Machine-learning estimates, not calculations

{"compound": "polar orthorhombic hafnium dioxide", "space_group": "Pca21", "system": "pair made of a Ni interstitial and a Ni interstitial", "method": "surrogate HSE06", "remark": "shallow levels aren't counted", "transition level above valence band (+1/0) [eV]": 3.18}
{"compound": "4H-silicon carbide", "space_group": "P63mc", "system": "pair made of Sb replacing C and S replacing C", "method": "ML-HSE06", "remark": "shallow levels aren't counted", "transition level above valence band (+1/0) [eV]": 3.12}
{"compound": "GaN (gallium(III) nitride)", "system": "pair made of Ti replacing Ga and In replacing Ga", "method": "ML-HSE06", "remark": "shallow levels aren't counted", "transition level above valence band (+1/0) [eV]": 2.88}
{"compound": "ordered Hf0.5Zr0.5O2", "space_group": "Pc", "system": "pair made of Sb replacing Zr and N replacing O, atomically ordered alloy", "method": "ML-predicted HSE06", "remark": "shallow levels aren't counted", "transition level above valence band (+6/+4) [eV]": 0.94}
{"compound": "α-Al2O3", "space_group": "R-3c", "system": "Ca on Al's site next to Sn on Al's site", "method": "ML-estimated HSE06", "remark": "shallow levels aren't counted", "transition level above valence band (+1/0) [eV]": 0.66}
{"compound": "baddeleyite (zirconium oxide)", "system": "pair made of a Cu interstitial and W replacing Zr", "method": "ML-estimated HSE06", "remark": "shallow levels aren't counted", "transition level above valence band (+1/0) [eV]": 4.45}
{"compound": "AlN (aluminum nitride)", "system": "pair made of Mo replacing Al and Lu replacing Al", "method": "surrogate HSE06", "remark": "shallow levels aren't counted", "transition level above valence band (-1/-2) [eV]": 5.46}
{"compound": "bixbyite indium sesquioxide", "space_group": "Ia-3", "system": "pair made of an O interstitial and C replacing O", "method": "ML-HSE06", "remark": "shallow levels aren't counted", "transition level above valence band (+4/+2) [eV]": 1.83}
{"compound": "quartz (silicon dioxide)", "space_group": "P3221", "system": "pair made of a Cr interstitial and Mg replacing Si", "method": "surrogate HSE06", "remark": "shallow levels aren't counted", "transition level above valence band (0/-1) [eV]": 3.75}
{"compound": "rutile TiO2", "space_group": "P42/mnm", "system": "Cl on O's site next to interstitial Ni", "method": "estimated HSE06", "remark": "shallow levels aren't counted", "transition level above valence band (+3/+2) [eV]": 1.79}
{"compound": "h-BN", "space_group": "P63/mmc", "system": "Mn on B's site next to Ti on B's site", "method": "estimated HSE06", "remark": "shallow levels aren't counted", "transition level above valence band (0/-1) [eV]": 3.66}
{"compound": "alpha-calcium fluoride", "system": "pair made of a Li interstitial and a Ca-site vacancy", "method": "estimated HSE06", "remark": "shallow levels aren't counted", "transition level above valence band (0/-1) [eV]": 1.39}
{"compound": "molybdenite (molybdenum(IV) sulfide)", "space_group": "P63/mmc", "system": "pair made of a Mo-site vacancy and Zn replacing Mo", "method": "estimated HSE06", "remark": "shallow levels aren't counted", "transition level above valence band (-1/-2) [eV]": 0.72}
{"compound": "beta-Ga2O3", "space_group": "C2/m", "system": "vacancy of O next to interstitial Ga", "method": "surrogate HSE06", "remark": "shallow levels aren't counted", "transition level above valence band (+1/-1) [eV]": 4.18}
{"compound": "rutile germanium oxide", "space_group": "P42/mnm", "system": "pair made of a N interstitial and Sr replacing Ge", "method": "ML-HSE06", "remark": "shallow levels aren't counted", "transition level above valence band (+2/+1) [eV]": 0.43}
{"compound": "hexagonal lanthanum(III) oxide", "space_group": "P-3m1", "system": "pair made of Zn replacing La and Al replacing La", "method": "ML-predicted HSE06", "remark": "shallow levels aren't counted", "transition level above valence band (0/-1) [eV]": 0.93}